Surrogate-model predictions

compound  space group  system  method  migration barrier [eV]
lanthanum aluminate  R-3c  migration of the B interstitial, rhombohedral, 1- charge state  ML-r²SCAN  1.82
silicon carbide  F-43m  migration of the P interstitial, 3C, neutral charge state  surrogate r²SCAN  1.47